Machine-learning estimates, not calculations

Compound  Functional  Remark  Result
Ag(111) covered by ScPd3(111)  surrogate r2SCAN+rVV10  -  separation work 2.92 J/m²
BaI2(001) covered by rhombohedral LaAlO3(10-11)  surrogate r2SCAN+rVV10  -  separation work 0.86 J/m²
ZnCN2(110) covered by Rb2Te(110)  surrogate r2SCAN+rVV10  -  separation work 0.62 J/m²
Cu6Sn5(100) covered by Ti3Se4(10-10)  surrogate r2SCAN+rVV10  -  separation work 1.3 J/m²
Pb(111) on Sb2O3(100) (valentinite type)  surrogate r2SCAN+rVV10  this method failed a lab check: a work of adhesion's change between two substrates  ideal work of separation (W_sep) 0.21 J/m²
W2B(211) covered by Co2FeSi(100)  surrogate r2SCAN+rVV10  -  separation work 5.02 J/m²
Mo2N(001) covered by cubic TaN(100)  surrogate r2SCAN+rVV10  -  separation work 3.61 J/m²
P4/mmm CoPt(001) on P42/mnm MgF2(101)  surrogate r2SCAN+rVV10  this method failed a lab check: work of separation  separation work 0.69 J/m²
La(111) on NbC(110) (rock salt structure)  surrogate r2SCAN+rVV10  this method has passed no lab check, and failed one on pairs that react  ideal work of separation (W_sep) 3.84 J/m²
hexagonal Si3N4(10-10) covered by ScPt3(100)  surrogate r2SCAN+rVV10  this method failed a lab check: work of separation  separation work 2.97 J/m²
Gd3NbO7(010) covered by NbIr3(100)  surrogate r2SCAN+rVV10  this method failed a lab check: work of separation  separation work 1.44 J/m²
I4/mcm Hf2Ge(101) on I-4 BPO4(100)  surrogate r2SCAN+rVV10  this method failed a lab check: work of separation  separation work 0.75 J/m²
ZnTe(110) covered by Cu2HgSiTe4(110)  surrogate r2SCAN+rVV10  -  separation work 0.57 J/m²
AgCuS(010) covered by NaLuS2(10-14)  surrogate r2SCAN+rVV10  -  separation work 0.52 J/m²
C2/c Y2SiO5(11-1) on R-3m KLaTe2(0001)  surrogate r2SCAN+rVV10  -  separation work 0.7 J/m²
Mg2Si(111) covered by CaAg(010)  surrogate r2SCAN+rVV10  this method failed a lab check: work of separation  separation work 1.11 J/m²
SrTiO3(110) covered by Ag2BaS2(0001)  surrogate r2SCAN+rVV10  -  separation work 0.61 J/m²
R-3c Al2O3(11-23) on R-3m KSmS2(10-11)  surrogate r2SCAN+rVV10  -  separation work 1.06 J/m²
YCu5(0001) covered by TiAl3(101)  surrogate r2SCAN+rVV10  -  separation work 3.32 J/m²
FeAl6(001) covered by MoSi2(101)  surrogate r2SCAN+rVV10  -  separation work 2.98 J/m²
Pt3Sn(111) on MgWO4(010) (wolframite type)  surrogate r2SCAN+rVV10  this method failed a lab check: a work of adhesion's change between two substrates  ideal work of separation (W_sep) 0.66 J/m²
Cr(110) covered by Ru2B3(10-10)  surrogate r2SCAN+rVV10  -  separation work 5.05 J/m²
ZnTe(100) covered by PtIn2(110)  surrogate r2SCAN+rVV10  this method failed a lab check: work of separation  separation work 0.89 J/m²
SrNbO3(101) covered by FePt(001)  surrogate r2SCAN+rVV10  -  separation work 2.99 J/m²
As2Te3(201) covered by MgAu(110)  surrogate r2SCAN+rVV10  this method failed a lab check: work of separation  separation work 0.76 J/m²
PrMg(110) covered by Hf5Al3N(10-10)  surrogate r2SCAN+rVV10  -  separation work 2.3 J/m²
YNiSb(100) covered by VP(10-10)  surrogate r2SCAN+rVV10  this method failed a lab check: work of separation  separation work 2.37 J/m²
Ti(0001) on TiB(101) (FeB type)  surrogate r2SCAN+rVV10  this method has passed no lab check, and failed one on pairs that react  ideal work of separation (W_sep) 5.16 J/m²
Mn2Au(103) covered by Ta2Te3(20-1)  surrogate r2SCAN+rVV10  -  separation work 0.99 J/m²
LuIr2(100) covered by hexagonal YSi2(10-11)  surrogate r2SCAN+rVV10  -  separation work 3.67 J/m²
Fm-3m TaN(100) on P63/mmc Nb2GaC(0001)  surrogate r2SCAN+rVV10  -  separation work 3.87 J/m²
Immm V3B4(110) on Cmcm LaRh(010)  surrogate r2SCAN+rVV10  -  separation work 2.46 J/m²